Estimates, from a fitted model

For each compound: ML-estimated band-gap energy [eV]; ML-estimated bulk modulus [GPa]
Hg4In2Te8Zn is 0.74 33.5
Er2O5Ru2Se2 is 0.54 129
InHg4As2.4Br3.6 is 1.7 25.1
NaFe0.4Al0.6F4 is 4.7 60
Al2Ag2Bi2S3F0.64Cl7.36 is 2.1 26.4
Eu3Bi2(SCl4)2 is 2.2 33.0
CdCu2S3SnTe is 1.3 62
Mg3P7PrSi3 is 1.6 72
Ga1.88Sc0.12O3 (R-3c, no. 167) is 5.2 210
Zn0.91Ni0.09O (P63mc, no. 186) is 3.3 144
MgAg0.646Cu0.304Sb is 0.48 55
Al2Bi2EuSe3Te4 is 0.79 33.1
N2Sb2Se is 1.3 34.6
Ce2.85La0.15Si2S8Cl is 2.7 56
CdCsLaSe3 is 2.7 21.8
CoPSe (Pbca, no. 61) is 0.38 144